{"compound": "Ga12Si7C17", "space_group": "Pm-3m", "method": "ML-r²SCAN", "estimated band gap [eV]": 0.33}
{"compound": "BiTa3O9", "space_group": "P21/m", "system": "(10-1) surface, from the bulk band edges", "method": "ML-HSE", "valence band maximum below the vacuum level [eV]": 7.15}
{"compound": "melt-quenched amorphous Sb21Te36Se43", "method": "ML-r2SCAN+rVV10", "remark": "a learned potential made the glass", "mass density ρm [g cm⁻³]": 5.38}
{"compound": "Ti5Ga2Sn2", "space_group": "Cm", "method": "ML-r2SCAN, quasi-harmonic to first order", "mean linear thermal expansion coefficient at room temperature from r2SCAN [10⁻⁶/K]": 10.6}
{"compound": "Cr7MoSO16", "space_group": "P6422", "method": "ML-r2SCAN+U", "me* [m₀]": 10.7}
{"compound": "Na32Be3Hg3Te16", "space_group": "R-3m", "method": "ML-HSE", "estimated band gap [eV]": 1.25}
{"compound": "BaCaBr4", "space_group": "P2/c", "method": "ML-r²SCAN", "compression modulus [GPa]": 25.0}
{"compound": "Hf2Ni3Si", "space_group": "P63/mmc", "method": "ML-r²SCAN", "shear modulus μ [GPa]": 102}
{"compound": "MgCN2", "space_group": "R-3m", "method": "ML-r²SCAN", "lattice contribution to the thermal conductivity at room temperature (directional average, single isotope per element, r2SCAN + BTE) [W/m·K]": 26.0}
{"compound": "ZrTa2Al2V8Ga14", "space_group": "Amm2", "method": "ML-r²SCAN", "plasma energy [eV]": 2.07}
{"compound": "C24H16Cl8Cd12", "space_group": "P-1", "method": "ML-r2SCAN+rVV10", "me* [m₀]": 0.69}
{"compound": "La2SbBi", "space_group": "P4/mmm", "system": "lanthanum diffusion via vacancies, path: the easiest", "method": "ML-r2SCAN+rVV10 on a learned potential's paths", "migration energy ΔEm [eV]": 2.14}
{"compound": "Hf2In3As", "space_group": "Cm", "system": "(011) surface", "method": "ML-RPBE", "DFT (RPBE) adsorption energy for O* [eV]": -1.71}
{"compound": "NaLi3SiO4", "space_group": "I41/a", "system": "Pd_Li", "method": "ML-HSE", "remark": "further charges may be stable", "acceptor ionization energy (0/-) [eV]": 4.68}
{"compound": "largely disordered PbZn gate on a-ZrO2, interfacial oxygen 7 nm⁻²", "method": "ML-r²SCAN", "remark": "a learned potential made the glass", "work of adhesion Wad for rigid separation [J/m²]": 3.09}
{"compound": "Fddd BaAu2P4(001) on top of P-3m1 CaZn2P2(0001)", "method": "ML-r2SCAN+rVV10", "remark": "this method failed a lab check", "work per unit area to separate the interface into two free surfaces [J/m²]": 0.85}
{"compound": "Cu3Mg2TaO6", "space_group": "C2/m", "system": "(001) surface", "method": "an ML model of the study of adsorption in HSE06+D4 (starting from r2SCAN's structures)", "E_ads of CO (HSE06+D4) [eV]": -0.97}
{"compound": "Cs3Ag3AsP", "space_group": "P-1", "system": "Cs on As's site", "method": "ML-HSE", "remark": "further charges may be stable", "donor level (+/0) above Ev [eV]": 0.81}
{"compound": "SiC", "space_group": "P63mc", "system": "Ta_Si", "method": "an ML model of the study of a defect (r2SCAN, against HSE06's band edges)", "remark": "further charges may be stable", "defect formation enthalpy at mid-gap EF under the growth conditions most favourable to the defect [eV]": 3.17}
{"compound": "SbRh gate on a-SiO2", "method": "ML-r²SCAN", "remark": "a learned potential made the glass; this method failed a lab check", "EWF [eV]": 4.55}
{"compound": "NiIrSb6", "space_group": "C2/m", "system": "(111) surface", "method": "ML-r²SCAN", "surface formation energy [J/m²]": 0.79}
{"compound": "melt-quenched amorphous 61.3Al2O3–24.2SrO–14.5SiO2 (mol%)", "method": "ML-HSE", "remark": "a learned potential made the glass", "estimated energy gap including band tails [eV]": 5.17}
{"compound": "melt-quenched amorphous Si77N23 (2.482 g/cc)", "method": "ML-r2SCAN+rVV10", "remark": "a learned potential made the glass", "formation energy [eV atom⁻¹]": -0.20}
{"compound": "melt-quenched amorphous Hf0.5Ba0.31Ge0.19O0.898N0.528", "method": "ML-r2SCAN with HSE06's shift", "remark": "a learned potential made the glass; this method failed a lab check", "estimated Tauc-plot optical bandgap [eV]": 3.48}